trigonal SrMg2Bi2 (10-11) with a rhombohedral Sr3P2O8 (0001) overlayer; ML-r²SCAN+rVV10 with HSE06 band edges; VBM of Sr3P2O8 relative to SrMg2Bi2 -4.62 eV
Zr (zirconium) [P63/mmc], dilute W dopant; ML-r2SCAN meta-GGA; heat of solution ΔH_sol from the pure element 1.41 eV
SrZr2Ni3 [Pnma]; ML-r2SCAN meta-GGA; predicted energy band gap 0.00 eV
InP/GaAsSb (Sb fraction 0.5) heterostructure grown on In0.25Ga0.75Sb(001); ML-HSE06 + SOC (remark: this method failed a lab check); CBM of GaAs0.5Sb0.5 relative to InP -0.04 eV
Ac2Te3 [Pnma], (112) facet, from the bulk band edges; ML-r²SCAN+rVV10; VBM depth below vacuum 4.83 eV
Cd2GaCuSe4 [I-42m], (001) facet; an ML model of the study of adsorption in HSE06 (starting from r²SCAN's structures); energy of sulfur adsorption with the Heyd–Scuseria–Ernzerhof (HSE06) functional 0.88 eV
hexagonal ThNi2 (10-10) covered by cubic Au (100); ML-r²SCAN+rVV10 (remark: this method failed a lab check); ideal work of separation 3.63 J/m^2
Ba3NiOs2O9 [P2/m]; ML-r²SCAN+U; predicted energy band gap 1.21 eV
Y2ZrSb3 [P-3m1]; ML-r2SCAN meta-GGA; plasma frequency 3.32 eV
YVO4 (yttrium vanadate) [I41/a], Y–V exchange defect, charge: 0; ML-r2SCAN meta-GGA; formation energy of a pair of neighbouring anti-site defects 4.71 eV
face-centered cubic platinum, dilute Mn dopant; ML-r2SCAN meta-GGA; heat of solution ΔH_sol from the pure element -2.15 eV
La6Ir3O [Cmc21], (130) facet; ML-r2SCAN meta-GGA; surface energy σ 0.72 J/m^2